an In0.5625Al0.4375Sb/Al0.5625Ga0.4375Sb heterostructure, coherently strained to (001)-oriented InP was studied in ML-HSE06 + spin-orbit coupling (remark: this method failed a lab check), where its valence-band edge of the first layer above that of the second layer equals 0.23 eV.

Within ML-HSE06 + spin-orbit coupling, an In0.3125Ga0.6875As0.9375P0.0625/GaAs heterostructure, coherently strained to (001)-oriented InP (remark: this method failed a lab check) is found to have a valence-band edge of the first layer above that of the second layer of -0.11 eV.

an In0.0625Ga0.9375As/In0.5Al0.5As0.25P0.75 heterostructure, coherently strained to (001)-oriented Si0.5Ge0.5 was studied in ML-HSE06 + spin-orbit coupling (remark: this method failed a lab check), where its valence-band edge of the first layer above that of the second layer equals 0.59 eV.

an In0.125Ga0.875As0.3125Sb0.6875/In0.5625Al0.4375As0.625P0.375 heterostructure, coherently strained to (001)-oriented InAs was studied in ML-HSE06 + spin-orbit coupling (remark: this method failed a lab check), where its valence-band edge of the first layer above that of the second layer equals 0.66 eV.

Within ML-HSE06 + spin-orbit coupling, In0.5Ga0.5As/In0.4375Al0.5Ga0.0625As on GaAs(001) (remark: this method failed a lab check) is found to have a valence-band edge of the first layer above that of the second layer of 0.30 eV.

Within ML-HSE06 + spin-orbit coupling, an AlAs/In0.4375Al0.25Ga0.3125As0.4375P0.5625 heterostructure, coherently strained to (001)-oriented GaAs (remark: this method failed a lab check) is found to have a valence-band edge of the first layer above that of the second layer of -0.23 eV.

Within ML-HSE06 + spin-orbit coupling, a Si0.125Ge0.78125Sn0.09375/Si0.0625Ge0.9375 heterostructure, coherently strained to (001)-oriented Si0.5Ge0.5 (remark: this method failed a lab check) is found to have a valence-band edge of the first layer above that of the second layer of 0.14 eV.

an In0.6875Al0.3125As/InSb heterostructure, coherently strained to (001)-oriented InAs was studied in ML-HSE06 + spin-orbit coupling (remark: this method failed a lab check), where its valence-band edge of the first layer above that of the second layer equals -1.00 eV.

Within ML-HSE06 + spin-orbit coupling, a Ge/Cd0.5Zn0.5Te heterostructure, coherently strained to (001)-oriented Zn0.5625Cd0.4375S (remark: this method failed a lab check) is found to have a valence-band edge of the first layer above that of the second layer of 0.23 eV.

In0.6875Ga0.3125As0.8125P0.1875/In0.125Ga0.875As on In0.375Al0.625As0.375P0.625(110) was studied in ML-HSE06 + spin-orbit coupling (remark: this method failed a lab check), where its valence-band edge of the first layer above that of the second layer equals 0.14 eV.

Hg0.125Mg0.875S0.9375Se0.0625/Se on GaAs(001) was studied in ML-HSE06 + spin-orbit coupling (remark: this method failed a lab check), where its valence-band edge of the first layer above that of the second layer equals -1.40 eV.

Within ML-HSE06 + spin-orbit coupling, a Ge/ZnSe0.375Te0.625 heterostructure, coherently strained to (001)-oriented Al0.5Ga0.5As (remark: this method failed a lab check) is found to have a valence-band edge of the first layer above that of the second layer of 0.65 eV.